Surrogate-model predictions

surrogate HSE06 gives a N vacancy next to a Cr interstitial in wurtzite AlN [P6_3mc] a binding energy Eb (positive means attraction) for V_N^{0} + Cr_i^{0} ⇌ (V_N–Cr_i)^{0} of 2.71 eV.
ML-HSE06 predicts that Fe replacing Al next to N replacing O in alpha-Al2O3 [R-3c] has a binding energy Eb (positive means attraction) for neutral pair from neutral constituents of 0.58 eV.
ML-HSE06 predicts that In replacing Si next to P replacing Si in 4H-SiC has a binding energy Eb (positive means attraction) for In_Si^{0} + P_Si^{+} ⇌ (In_Si–P_Si)^{+} of 0.16 eV.
estimated HSE06 gives Ca replacing Ga next to Hf replacing Ga in wurtzite GaN a binding energy Eb (positive means attraction) for Fermi level at the valence band maximum of 0.21 eV.